Estimated by a model fitted to DFT

Calculations on Sb(0001) deposited on ZrSiO₄(101) with estimated r²SCAN+rVV10 (remark: this method failed a lab check: a work of adhesion's change between two substrates) yield an interface separation energy of 0.4 J/m2.

With estimated r²SCAN+rVV10, we obtain for Pd(111) deposited on V₂C(110) (remark: this method has passed no lab check, and failed one on pairs that react) an interface separation energy of 4.5 J/m2.

With estimated r²SCAN+rVV10, we obtain for CaS(100) on HfSe₃(101) a work of separation per unit area of 0.3 J/m2.

Calculations on In(101) on RbNdO₂(101̄4) with estimated r²SCAN+rVV10 (remark: this method failed a lab check: work of separation) yield a work of separation per unit area of 0.6 J/m2.

With estimated r²SCAN+rVV10, we obtain for Co₂MnSi(111) on MoC(101̄0) a work of separation per unit area of 4.8 J/m2.

Calculations on Pmmn TaNi3(001) on P-421c Pd4Se(100) with estimated r²SCAN+rVV10 yield a work of separation per unit area of 4 J/m2.

Calculations on Pt(100) on tetragonal MoO₂(101) with estimated r²SCAN+rVV10 yield a work of separation per unit area of 2.6 J/m2.

Calculations on LaRh₂(100) on MgAs₄(100) with estimated r²SCAN+rVV10 (remark: this method failed a lab check: work of separation) yield a work of separation per unit area of 2.6 J/m2.

Calculations on Au(111) on CuSbS₂(100) with estimated r²SCAN+rVV10 (remark: this method failed a lab check: work of separation) yield a work of separation per unit area of 1 J/m2.

Calculations on GdScO₃(110) on trigonal SiO₂(101̄0) with estimated r²SCAN+rVV10 yield a work of separation per unit area of 2.5 J/m2.

Calculations on Fm-3m ThGe(100) on Pn-3m Cu2O(110) with estimated r²SCAN+rVV10 (remark: this method failed a lab check: work of separation) yield a work of separation per unit area of 2.4 J/m2.

With estimated r²SCAN+rVV10, we obtain for BiGaO₃(010) on GdTaO₄(001) a work of separation per unit area of 0.5 J/m2.